Approximate values: calculated results with some random noise added.

This section concerns F(O)–Lu(Hf) in monoclinic HfO2, whose lowest energy found at a separation of 3.92 Å relative to the nearest-neighbor pair (charge state 0) in approximate r2SCAN is 0.3 eV.
We report the approximate r2SCAN lowest energy found at a separation of 4.16 Å relative to the nearest-neighbor pair (charge state -2) for C(O)–Zr(Hf) in HfO2 (Pca21) as -0.01 eV.
For the lowest energy found at a separation of 3.61 Å relative to the nearest-neighbor pair (charge state +1) for P(Si)–V(C) in zinc-blende SiC, the approximate r2SCAN value is about 1.0 eV.
[approximate r2SCAN] The lowest energy found at a separation of 3.57 Å relative to the nearest-neighbor pair (charge state 0) for F on O's site next to In on Hf's site in monoclinic HfO2 (P21/c) is 0.4 eV.
Estimated lowest energy found at a separation of 3.65 Å relative to the nearest-neighbor pair (charge state +1) for Cl(O)–In(Ga) in beta-Ga2O3 (approximate r2SCAN): about -0.25 eV.
